Neural-network predictions (not calculations).

We ran ML-r2SCAN+rVV10 on C26H39Cl2P2O4Y (space group C2) and found that its hole density-of-states effective mass is 10.2 m_e.
When lithium copper oxide (LiCu3O2) (space group P-3m1) is calculated with ML-r2SCAN meta-GGA, the hole density-of-states effective mass is 2.52 m_e.
When Ni2As2O5 (space group P-1) is calculated with ML-r2SCAN+U, the hole density-of-states effective mass is 5.4 m_e.
When cadmium aluminum chloride (CdAlCl4) (space group P-42c) is calculated with ML-r2SCAN meta-GGA, the hole density-of-states effective mass is 7.8 m_e.
We ran ML-r2SCAN meta-GGA on LiLaSi2O6 (space group P2_1/c) and found that its hole density-of-states effective mass is 8.0 m_e.
When BeMn2Cl6 (space group P-31m) is calculated with ML-r2SCAN+U+rVV10, the hole density-of-states effective mass is 7.1 m_e.
We ran ML-r2SCAN+U+rVV10 on silver vanadium iodide (AgVI3) (space group C2/m) and found that its hole density-of-states effective mass is 4.8 m_e.
When BaCl2F8 (space group I-4) is calculated with ML-r2SCAN meta-GGA, the hole density-of-states effective mass is 22.5 m_e.
We ran ML-r2SCAN meta-GGA on Ag5Br2H3 (space group C2/m) and found that its hole density-of-states effective mass is 1.80 m_e.
We ran ML-r2SCAN+rVV10 on Cs6OBr4 (space group R-3c) and found that its hole density-of-states effective mass is 21.8 m_e.
When C14H16O4Te (space group C2/c) is calculated with ML-r2SCAN+rVV10, the hole density-of-states effective mass is 8.6 m_e.
When Mg2Ni4N3F3 (space group C2/m) is calculated with ML-r2SCAN meta-GGA, the hole density-of-states effective mass is 3.06 m_e.
We ran ML-r2SCAN+rVV10 on magnesium aluminum sulfide (MgAl4S7) (space group Pmn2_1) and found that its hole density-of-states effective mass is 6.2 m_e.
We ran ML-r2SCAN meta-GGA on AlIn2BiAs2O9 (space group P1) and found that its hole density-of-states effective mass is 5.3 m_e.
When cesium silver bismuth telluride (CsAg6BiTe5) (space group Pmmn) is calculated with ML-r2SCAN+rVV10, the hole density-of-states effective mass is 1.06 m_e.
When Zn5Se4O (space group Immm) is calculated with ML-r2SCAN meta-GGA, the hole density-of-states effective mass is 1.49 m_e.
When KNdO2 (space group R-3m) is calculated with ML-r2SCAN meta-GGA, the hole density-of-states effective mass is 7.9 m_e.
We ran ML-r2SCAN meta-GGA on CoMnAl2O6 (space group R3) and found that its hole density-of-states effective mass is 9.5 m_e.
We ran ML-r2SCAN+U on Sr2MgNpSe2Cl4O8 (space group Cm) and found that its hole density-of-states effective mass is 9.5 m_e.
When RbTl5I6 (space group C2/m) is calculated with ML-r2SCAN+rVV10, the hole density-of-states effective mass is 1.44 m_e.
When copper iron oxide (Cu5Fe2O10) (space group P-1) is calculated with ML-r2SCAN+U, the hole density-of-states effective mass is 4.9 m_e.
When lanthanum scandium oxide (LaSc3O6) (space group Cm) is calculated with ML-r2SCAN meta-GGA, the hole density-of-states effective mass is 3.64 m_e.
When Cs2BrClF8 (space group C2/c) is calculated with ML-r2SCAN meta-GGA, the hole density-of-states effective mass is 15.8 m_e.
We ran ML-r2SCAN meta-GGA on Mg2InNbO6 (space group P21/c) and found that its hole density-of-states effective mass is 5.6 m_e.